ML estimates for known or invented materials

The (110) surface of Ta4Ir5 in Immm was studied in ML-r2SCAN, where its surface energy σ equals 2.65 J/m2.
monoclinic Au2CdMnS3Te in Cm, monoclinic was studied in ML-r2SCAN, where its static relative permittivity equals 11.8.
Within ML-r2SCAN, ErMg3V2SnIr4 in I4/mmm (remark: 4f levels left out) is found to have a predicted bandgap of 0.00 eV.
Within ML-r2SCAN+rVV10, rhombohedral SbI3(0001) deposited on tetragonal YB4(100) (remark: this method failed a lab check) is found to have a work of separation per unit area of 1.29 J/m2.
Within ML-r2SCAN+rVV10, tetragonal B9H13C9NO2 in P-4m2, tetragonal is found to have a hole eff. mass of 2.00 mₑ.
hexagonal silver bromide in P6_3mc, hexagonal was studied in ML-r2SCAN (remark: without LO-TO splitting), where its highest optical phonon frequency at Γ equals 140 cm-1.
Within ML-HSE06+SOC, the junction between GaSb and GaAs, coherently strained to (001)-oriented InP (remark: this method failed a lab check) is found to have a VBO (GaSb − GaAs) of 0.67 eV.
Within ML-r2SCAN, Cs2Mg2ZrCd2P2F20 in R3m is found to have a predicted bandgap of 4.46 eV.
Within ML-PBEsol, the (112) face of orthorhombic Cu2Ir4MgRa6Zn2 in Immm, orthorhombic is found to have a surface energy σ of 0.54 J/m2.
The Al–Mo antisite pair in tetragonal AlGe2Mo in P4_2/mnm, tetragonal (charge: 0) was studied in ML-r2SCAN, where its total energy change on exchanging the positions of two nearby atoms equals 2.21 eV.
Pt(111) on WO2(111) (tugarinovite structure) was studied in ML-r2SCAN+rVV10 (remark: this method failed a lab check), where its interface separation energy equals 2.13 J/m2.
Within ML-r2SCAN, the (211) face of orthorhombic B4LuV in Pbam, orthorhombic is found to have a WF of 4.13 eV.
two-layer LiTeBr was studied in ML-r2SCAN+rVV10 (remark: this method failed a lab check), where its separation energy per unit area equals 0.278 J/m2.
Within ML-RPBE, the (30-31) face of hexagonal COs2ReW2 in P-6m2, hexagonal is found to have a RPBE Ead(OOH) of 2.32 eV.
Within ML-r2SCAN with HSE06's shift, non-crystalline Al13.9Zr11.4Hf10.3O64.3 (remark: a learned potential made the glass; this method failed a lab check) is found to have a predicted Eg (Tauc) of 5.41 eV.
the junction between PbTiO3 and KNbO3, coherently strained to (001)-oriented Ba0.5Pb0.5TiO3 was studied in an ML model of a dielectric-dependent hybrid+SOC (remark: this method failed a lab check), where its CBO (KNbO3 − PbTiO3) equals -0.48 eV.